These calculated values have been blurred a little, so none is exact

{"compound": "hafnon, HfSiO4", "system": "1NN complex of the Y-on-Hf substitution with substitutional B on the Si site", "method": "approximate HSE06", "transition level above valence band (0/-1) [eV]": 1.91}
{"compound": "ZnTe", "space_group": "F-43m", "system": "P_Te-H_i pair", "method": "approximate HSE06", "transition level above valence band (0/-2) [eV]": 2.12}
{"compound": "wurtzite AlN", "system": "Ge_Al-Zn_Al complex", "method": "approximate HSE06", "ε(0/-2) above the valence band maximum [eV]": 4.89}
{"compound": "fluorite CaF2", "system": "La_Ca-F_i complex", "method": "approximate HSE06", "remark": "the host may rearrange around La_Ca–F_i(-1)", "ε(0/-1) above the valence band maximum [eV]": 8.96}
{"compound": "wurtzite GaN", "system": "F on N's site next to Fe on Ga's site", "method": "approximate HSE06", "position of the +2/+1 level above the VBM [eV]": 1.56}
{"compound": "monoclinic ZrO2", "space_group": "P21/c", "system": "complex of a Ca_Zr substitution and magnesium at a zirconium site", "method": "approximate HSE06", "remark": "the host may rearrange around Ca_Zr–Mg_Zr(0); the host may rearrange around Ca_Zr–Mg_Zr(-1)", "transition level for 0/-1 relative to the VBM [eV]": 1.69}
{"compound": "alpha-Al2O3", "space_group": "R-3c", "system": "nearest-neighbor pair of a H atom at an interstitial site and a Zr_Al substitution", "method": "approximate HSE06", "-1/-2 level, VBM-referenced [eV]": 7.59}
{"compound": "4H-SiC", "system": "B in place of one Si atom paired with a Si vacancy", "method": "approximate HSE06", "remark": "B_Si–v_Si can rearrange into a lower defect", "-1/-2 charge-state transition energy above the VBM [eV]": 1.84}
{"compound": "rutile SnO2", "system": "complex of an In_Sn substitution and indium in place of one tin atom", "method": "approximate HSE06", "ε(0/-1) referenced to the valence band edge [eV]": 0.07}
{"compound": "HfO2", "space_group": "Pca21", "system": "O interstitial paired with one F atom in place of a host O atom at nearest-neighbour distance", "method": "approximate HSE06", "remark": "the host may rearrange around F_O–O_i(+2); the host may rearrange around F_O–O_i(+1)", "(+2/+1) level measured from the valence band maximum [eV]": 0.78}
{"compound": "silicon", "system": "nearest-neighbour configuration of a single C interstitial and one Sb atom in place of a host Si atom", "method": "approximate HSE06", "(+1/0) level measured from the valence band maximum [eV]": 0.28}
{"compound": "h-BN", "space_group": "P63/mmc", "system": "nearest-neighbor pair of a Mg atom occupying a B site and a Mg atom occupying a B site", "method": "approximate HSE06", "remark": "Mg_B–Mg_B can rearrange into a lower defect", "0/-2 charge-state transition energy above the VBM [eV]": 2.33}